Surrogate-model predictions

Task: estimate the surrogate r2SCAN+rVV10 result for a NiSi$_2$(110) [Fm-3m]/Ca$_3$PN(110) [Pm-3m] junction (remark: this method failed a lab check: work of separation).
Answer: interface separation energy 1.13 J/m²

Task: estimate the surrogate r2SCAN+rVV10 result for a TaGe$_2$(10-11) [P6$_2$22]/MnTiO$_3$(01-12) [R-3] junction (remark: this method failed a lab check: work of separation).
Answer: interface separation energy 1.46 J/m²

Task: estimate the surrogate r2SCAN+rVV10 result for a ThSe(100) [Fm-3m]/VFeSb(100) [F-43m] junction (remark: this method failed a lab check: work of separation).
Answer: interface separation energy 2.55 J/m²

Q: What does surrogate r2SCAN+rVV10 give for Fdd2 Sr3P4(100) on P21/c SrBiO3(010)?
A: The interface separation energy is 2.19 J/m².

Q: What does surrogate r2SCAN+rVV10 give for P21/m MoTe2(001) on I-42d AgGaTe2(101) (remark: this method failed a lab check: work of separation)?
A: The interface separation energy is 0.24 J/m².

Q: What does surrogate r2SCAN+rVV10 give for a TbZn(110) [Pm-3m]/Hf$_5$Ge$_3$(10-10) [P6$_3$/mcm] junction?
A: The interface separation energy is 2.97 J/m².

Q: What does surrogate r2SCAN+rVV10 give for a HfN(100) [Fm-3m]/Pd$_3$Sn(100) [Pm-3m] junction?
A: The interface separation energy is 3.32 J/m².

Q: What does surrogate r2SCAN+rVV10 give for an IrGe(011) [Pnma]/Ag$_2$BaSnS$_4$(010) [I222] junction (remark: this method failed a lab check: work of separation)?
A: The interface separation energy is 0.86 J/m².

Task: estimate the surrogate r2SCAN+rVV10 result for a Pa(110) [I4/mmm]/NbAs$_2$(001) [C2/m] junction.
Answer: interface separation energy 4.23 J/m²

Task: estimate the surrogate r2SCAN+rVV10 result for a WC(11-20) [P-6m2]/MoO$_2$(100) [P4$_2$/mnm] junction.
Answer: interface separation energy 3.93 J/m²

Q: What does surrogate r2SCAN+rVV10 give for P-62m Pd2Ge(10-10) on P63/mmc Zr3Al3C5(0001)?
A: The interface separation energy is 3.04 J/m².

Task: estimate the surrogate r2SCAN+rVV10 result for a MgAl$_2$C$_2$(0001) [P-3m1]/YPO$_4$(100) [I4$_1$/amd] junction.
Answer: interface separation energy 1.19 J/m²